Neural-network predictions for materials that may not exist.

Ta₂GeN [No. 194] by ML-r2SCAN meta-GGA => stiffness coefficient c11 299 GPa
CrMnAl [No. 107] by ML-r2SCAN meta-GGA => stiffness coefficient c11 154 GPa
LaMg₂ZnGa [No. 107] by ML-r2SCAN meta-GGA => stiffness coefficient c11 97 GPa
LaInZn₃ [No. 63] by ML-r2SCAN meta-GGA => stiffness coefficient c11 122 GPa
TiNiHfB [No. 166] by ML-r2SCAN meta-GGA => stiffness coefficient c11 280 GPa
rhombohedral NiSe by ML-r2SCAN meta-GGA => stiffness coefficient c11 162 GPa
Ta₆Cr₉ReGe₃B₂ [No. 166] by ML-r2SCAN meta-GGA => stiffness coefficient c11 425 GPa
YWN₃ [No. 11] by ML-r2SCAN meta-GGA => stiffness coefficient c11 219 GPa
Ca₂AlTaO₆ [No. 225] by ML-r2SCAN meta-GGA => stiffness coefficient c11 353 GPa
ZnGa2SnAs4 [I-42m] by ML-r²SCAN+rVV10 => stiffness coefficient c11 107 GPa
B3H8ON2 [Fdd2] by ML-r²SCAN+rVV10 => stiffness coefficient c11 42 GPa
YMn₂InN [No. 140] by ML-r2SCAN meta-GGA => stiffness coefficient c11 174 GPa
Sr₃MgAg₂ [No. 65] by ML-r2SCAN meta-GGA => stiffness coefficient c11 43 GPa
Zn₁₅Al [No. 62] by ML-r2SCAN meta-GGA => stiffness coefficient c11 124 GPa
YIn2Ga3O9 [P63cm] by ML-r²SCAN+U => stiffness coefficient c11 285 GPa
Ti₂Ga₃ [No. 83] by ML-r2SCAN meta-GGA => stiffness coefficient c11 218 GPa
Er₈AsMg₃ [No. 186] by ML-r2SCAN meta-GGA => stiffness coefficient c11 88 GPa
Ra₃MoO₆ [No. 148] by ML-r2SCAN meta-GGA => stiffness coefficient c11 128 GPa
Ca₂ZrNbN₄ [No. 10] by ML-r2SCAN meta-GGA => stiffness coefficient c11 388 GPa
La3Ge8Ir [Fm-3m] by ML-r2SCAN meta-GGA => stiffness coefficient c11 131 GPa
TiFe₃Al₂C₂ [No. 156] by ML-r2SCAN meta-GGA => stiffness coefficient c11 305 GPa
Hf4PbAl2 [I4/mcm] by ML-r2SCAN meta-GGA => stiffness coefficient c11 188 GPa
Mg5OSe4 [I-4m2] by ML-r2SCAN meta-GGA => stiffness coefficient c11 88 GPa
LaScNi4 [F-43m] by ML-r2SCAN meta-GGA => stiffness coefficient c11 176 GPa